All results below come from a machine-learned surrogate that estimates what the named method would give; none is a calculation or measurement. Some random noise has been added.

Estimated binding energy Eb for neutral pair from neutral constituents (positive = bound) for a Sn–B defect pair (Sn_Ge–Bᵢ) in diamond-cubic Ge (ML-estimated HSE): about 0.3 eV.
The ML-estimated HSE interstitial trapping energy (energy before capture minus energy after, neutral charge states throughout) for H at an interstitial site bound to the vacancy-dopant cluster S2V in diamond-cubic Ge is 2.4 eV.
The entry for the C–Ga complex (C(Ge)–Ga(Si)) in zinc-blende Si0.5Ge0.5 (chemically ordered alloy) records the ML-estimated HSE binding energy Eb for neutral pair from neutral constituents (positive = bound) as 0.42 eV.
For a Mg–Zr defect pair (Mg_Si–Zr_Ge) in zinc-blende SiGe (atomically ordered alloy), the E_b (neutral pair from neutral constituents, isolated defects minus complex) at the ML-estimated HSE level of theory is 1.2 eV.
The entry for Pd on Si's site next to interstitial Sc in zinc-blende SiGe (F-43m, an ordered alloy) records the ML-estimated HSE binding energy (positive if they attract) (between neutral defects) as about 2.24 eV.
For the Mn interstitial added to the vacancy-centred NV cluster in elemental silicon-I (remark: all defects neutral), the ML-estimated HSE stepwise interstitial binding energy is 3.24 eV.
The value we adopt for the ML-estimated HSE pair binding energy for neutral pair from neutral constituents (energy released on pairing) of the (Ca_Si–Cd_Si) defect complex in elemental silicon-I is about 2.1 eV.
The ML-estimated HSE value of the interstitial detachment energy (cost of moving the added interstitial far from the cluster, all species neutral) for silicon-I containing Na at an interstitial site attached to a vacant site bordered by one In in substitutional positions is about 1.6 eV.
System: Ag on Ge's site next to Ni on Ge's site in diamond-cubic Ge (Fd-3m); functional: ML-estimated HSE; binding energy Eb for neutral pair from neutral constituents (isolated defects minus complex): 0.2 eV.
For the trap binding energy (last interstitial only, all species neutral, positive if trapped) of an interstitial Ni atom attached to a single BV defect in diamond cubic Si (Fd-3m), ML-estimated HSE yields 3.6 eV.
What does ML-estimated HSE give for the E_bind (isolated defects minus complex) for neutral defects of the complex formed by a substitutional Ga dopant and a substitutional Ca dopant in diamond-cubic Ge (Fd-3m)? about 0.7 eV.
With ML-estimated HSE, the binding energy Eb (neutral pair from neutral constituents, > 0 is attractive) for the Li-Nb pair (Li(Ge)–Nb(Si)) in zinc-blende SiGe (F-43m, ordered alloy phase) is 3.5 eV.
Estimated binding energy (positive if they attract) (between neutral defects) for an O–Ag defect pair (O_Si–Ag_Si) in zinc-blende SiGe (F-43m, #216, compositionally ordered alloy) (ML-estimated HSE): 1.4 eV.
